Compound  Space group  Theory  Remark  Highest Γ-point phonon frequency [1/cm]
Ba4Ce2O7  Cmce  ML-r2SCAN0  without LO-TO splitting  565
Ba7Sm4ErMn10O31  C2/m  ML-r²SCAN  without LO-TO splitting  657
NdTbInAlO6  P21/c  ML-r²SCAN  without LO-TO splitting  695
Cd3Cr9S16  Cmc21  ML-r²SCAN  without LO-TO splitting  388
Yb7TmPd21Au3  P63/mmc  ML-r²SCAN  without LO-TO splitting  228
Ba3La2(SiO3)5F2  C2/m  ML-r²SCAN  without LO-TO splitting  1079
Rh4Zn3Ga  P4/mmm  ML-r²SCAN  without LO-TO splitting  248
Y3ScCr4In8S24  P-3m1  ML-r²SCAN  without LO-TO splitting  381
Rb2Co3Te4  Ibam  ML-r²SCAN  without LO-TO splitting  218
Sb4ZnS7  C2/m  ML-r²SCAN  without LO-TO splitting  349
Rb3TlBe2F8  P-3m1  ML-r2SCAN0  without LO-TO splitting  896
CaVOSe2  C2/m  ML-r²SCAN  without LO-TO splitting  609
K5Al2F12  C2/m  ML-r²SCAN  without LO-TO splitting  631
Y2Sc4Si6O21  C2  ML-r²SCAN  without LO-TO splitting  1087
Zn2Co3IrS8  P-43m  ML-r²SCAN  without LO-TO splitting  417
Sr3Cr2MoO9  P3m1  ML-r2SCAN+U  without LO-TO splitting  837
MgZn2Te3  Cc  ML-r²SCAN  without LO-TO splitting  258
BIO3  Pmn21  ML-r²SCAN  without LO-TO splitting  1401
Cs2RbNbSe4  Fddd  ML-r2SCAN+rVV10  without LO-TO splitting  314
lead sulphite  P41  ML-r²SCAN  without LO-TO splitting  1023
Li2LaAl5GaAg2Au2  I-4  ML-r²SCAN  without LO-TO splitting  390
Sr8GaV3O16  C2/m  ML-r2SCAN+U  without LO-TO splitting  800
HoMoS4Cl  C2/m  ML-r²SCAN  without LO-TO splitting  508
BiTiAsO6  C2  ML-r2SCAN+U  without LO-TO splitting  744
G-phase Ti6Co7Al16  -  ML-r²SCAN  without LO-TO splitting  424
LuAlSeS2  C2/c  ML-r2SCAN+rVV10  without LO-TO splitting  484
SnIrS  P21/c  ML-r²SCAN  without LO-TO splitting  386
Sr3SiO  Imma  ML-r2SCAN+rVV10  without LO-TO splitting  364
AgScSnS4  Imma  ML-r2SCAN+rVV10  without LO-TO splitting  366
La3Rh  Pnma  ML-r²SCAN  without LO-TO splitting  126
V4Mo5O25  I-4  ML-r2SCAN+U  without LO-TO splitting  1055
NiPd2P4S2  P21/c  ML-r2SCAN+rVV10  without LO-TO splitting  514